Estimates, from a fitted model

Columns: ML-estimated lattice parameter a [Angstrom]; ML-estimated average atomic volume [Å³]; ML-estimated formation enthalpy [eV per atom]; ML-estimated maximum zone-centre phonon frequency [THz]
tetragonal NaZn0.94Cd0.06As (space group P4/nmm) is 4.207, 20.9, -0.51, 7.1
tetragonal DyB2Rh2C (space group I4/mmm) is 3.718, 12.16, -0.61, 33
Mg2CdZnO4 (space group Fm-3m) is 3.776, 10.52, -2.3, 17
trigonal Rh2DyGa2 (space group P-3m1) is 4.281, 17.50, -0.8, 7.8
rhombohedral BiH3C3O6 (space group R3m) is 10.43, 11.19, -1.0, 90
cubic Rh4Fe11 (space group Fm-3m) is 4.640, 12.95, -0.09, 8.3
cubic Cr3Cu0.7In0.3N0.83 (space group Pm-3m) is 4.687, 11.71, -0.19, 18
FeAg3 (space group I4/mmm) is 4.092, 16.09, 0.17, 5.8